Approximate values: calculated results with some random noise added.

For reference, the approximate DFT (r2SCAN) migration barrier (along [0 0 1]) for diffusion of interstitial Be in α-quartz GeO$_{2}$ (q = +2) is 0.77 eV.
The migration barrier (along [1 0 0]) for vacancy-assisted diffusion of substitutional Si on Ti sites in anatase TiO$_{2}$ (q = -4), according to approximate DFT (r2SCAN), is about 2.4 eV.
Here the migration barrier (in all three dimensions) for Cl migration by the vacancy mechanism in TiO2 (P42/mnm, rutile, on O's site, paired with a vacancy of O, charge +3) is given by approximate DFT (r2SCAN) as 2.10 eV.
For diffusion of interstitial W in zircon-type ZrSiO$_{4}$ (q = +2, unpaired electrons: 2) (remark: If the spin changes on the way, to 0 unpaired electrons, the barrier in r2SCAN could be as low as 0.99 eV; If the spin changes on the way, to 0 unpaired electrons, the barrier in HSE06 could be as low as 1.05 eV), we find the approximate hybrid DFT (HSE06) migration barrier (along [0 0 1]) to be about 0.84 eV.
Q: What is the approximate DFT (r2SCAN) migration barrier (in all three dimensions) for diffusion of interstitial Ga in zinc-blende ZnSe (q = +3)? A: about 1.86 eV.
The predicted migration barrier (along [0 0 1]) for diffusion of interstitial Ar in zircon-type HfSiO$_{4}$ (q = 0), using approximate DFT (r2SCAN), is about 0.25 eV.
The migration barrier (in all three dimensions) for vacancy-assisted diffusion of substitutional C on O sites in α-quartz GeO$_{2}$ (q = 0, unpaired electrons: 2), according to approximate DFT (r2SCAN), is about 2.23 eV.
